Calculated results with some random noise added

crystal  space group  system  method  remark  result
Si-I  -  one Al atom in place of a host Si atom directly beside the Al_Si substitutional defect  approximate HSE06  -  (-1/-2) level measured from the valence band maximum 1.67 eV
InGaZnO4  P2/m  first-neighbour pair formed by the V_Zn defect and Mg on the Zn sublattice, an ordered alloy  approximate HSE06  the host may rearrange around Mg_Zn–v_Zn(+1); a lower state of Mg_Zn–v_Zn(+1) may be missing  transition level above valence band (+1/-2) 0.67 eV
zinc-blende GaAs  F-43m  selenium replacing an arsenic atom beside nitrogen on the arsenic site  approximate HSE06  the host may rearrange around N_As–Se_As(-1)  +1/-1 ionization level above the VBM 1.38 eV
HfZrO4  Pc  C at a site normally held by O next to one Si atom in place of a host Hf atom, an ordered alloy  approximate HSE06  the host may rearrange around C_O–Si_Hf(+6); C_O–Si_Hf(+6) may not be converged  ε(+6/+4) − E_V 2.14 eV
polar orthorhombic HfO2  -  complex of silicon at a hafnium site and a hafnium vacancy  approximate HSE06  the host may rearrange around Si_Hf–v_Hf(-2); Si_Hf–v_Hf(-4) may not be converged  location of ε(-2/-4) above the valence band edge 1.77 eV
alpha-quartz SiO2  P3221  one Li atom in an interstitial position directly beside a single Si vacancy  approximate HSE06  the host may rearrange around v_Si–Li_i(-1)  transition level above valence band (-1/-2) 4.32 eV
β-Si3N4  -  nearest-neighbour pair of substitutional Hf on the Si site and a single N vacancy  approximate HSE06  -  transition level for -1/-2 relative to the VBM 4.76 eV
hafnon, HfSiO4  -  complex of a vacant hafnium site and the oxygen vacancy  approximate HSE06  -  ε(-2/-3) referenced to the valence band edge 4.73 eV
B4 ZnO  -  substitutional Ag on the Zn sublattice next to a missing O atom  approximate HSE06  -  +1/-1 ionization level above the VBM 1.68 eV
sinoite (Si2N2O)  -  nearest-neighbor pair of a Si vacancy and an O vacancy  approximate HSE06  v_O–v_Si(-3) may not be converged; v_O–v_Si(-4) may not be converged  thermodynamic charge transition level (-3/-4) from the valence band 5.15 eV
3C-SiC  -  Al_Si-V_Si complex  approximate HSE06  Al_Si–v_Si(+1) can rearrange into a lower defect; Al_Si–v_Si(0) can rearrange into a lower defect; Al_Si–v_Si can rearrange into a lower defect  +1/0 charge-state transition energy above the VBM -0.42 eV
wurtzite GaN  -  As_N-Li_Ga pair  approximate HSE06  As_N–Li_Ga can rearrange into a lower defect  +1/0 thermodynamic level (from VBM) 1.01 eV
Cu2O  Pn-3m  Mg on Cu's site next to Zn on Cu's site  approximate HSE06  the host may rearrange around Mg_Cu–Zn_Cu(+1)  ε(+2/+1) above the valence band maximum 0.96 eV
beta-Ga2O3  -  interstitial O  approximate HSE06  -  transition level above valence band (0/-2) 3.53 eV
rhombohedral LaAlO3  -  nearest-neighbour pair of the N-on-O substitution and the Ca_La substitutional defect  approximate HSE06  -  transition level above valence band (+3/+2) 1.59 eV
bixbyite In2O3  -  C on O's site next to N on O's site  approximate HSE06  C_O–N_O(+5) may not be converged  +5/+3 level relative to the VBM 1.54 eV